{"compound": "orthorhombic B4Se3S3", "space_group": "Pmc2_1, #26", "system": "Co_B center", "method": "an ML model of the study of a defect (r²SCAN+rVV10, against HSE06's band edges)", "remark": "further charges may be stable", "defect formation energy for a midgap Fermi level, minimized over the allowed atomic chemical potentials [eV]": 0.9}
{"compound": "monoclinic SiSn2W9C12", "space_group": "Cm, #8", "system": "W_Si + Si_W antisite pair, charge: 0", "method": "ML-r²SCAN", "formation energy of a close antisite pair [eV]": 2.0}